Estimates for ideal, clean interfaces

Pd(110) [Fm-3m] on Ti3AlC(111) [Pm-3m] | ML-estimated r²SCAN+rVV10 | work of separation W_sep 5 J/m2
TiS3(001) [P2_1/m] on HfO2(010) [Pbca] | ML-estimated r²SCAN+rVV10 | work of separation W_sep 0.3 J/m2
V6Si5(010) [Ibam] on NbIr(101) [P4/mmm] | ML-estimated r²SCAN+rVV10 | work of separation W_sep 4.5 J/m2
Mo2B(101) [I4/mcm] on NiGe(001) [Pnma] | ML-estimated r²SCAN+rVV10 | work of separation W_sep 3.8 J/m2